Estimates, from a fitted model

ML-estimated band gap [electronvolts]:
NaGeAs: 0.89
Zn₃SeTe₂: 2.21
TaIn₁₂Co₂AgS₁₈: 1.28
Hg₀.₉₄Cd₀.₀₆Br₂: 3.31
Cu₂O₀.₉N₀.₁: 2.33
In0.09Ga0.91N: 2.94
Pr4Se3S4: 1.65
In₃AsP₂: 1.06
CsCo₂PO₆: 2.20
CsSiBi₃O₇: 3.15
Cu₅S₂Br₂O₈: 3.00
BiHS₅Se: 1.68
BaSm₂Sc₂S₀.₂₅O₆.₇₅: 4.40
Sb₂SeS₁.₈Te₀.₂: 1.20
LiPtF₃: 2.79
Li₀.₉₆Ag₀.₀₄InSe₂: 2.54
K₂SrSnPtSe₅: 1.64
Ga2Ag2Bi2S3Cl8: 2.30
InHg7Se6Cl5: 2.18
orthorhombic Mg₂BiV₀.₈P₀.₂O₆ (space group Cmc2₁): 3.05
Pr₂Si₃Hg₃As₈: 0.67
KDy₂Ag₃Te₅: 1.22
YV₀.₈₅Nb₀.₁₅O₄: 3.65
Ga₁.₉Al₀.₁O₃: 5.06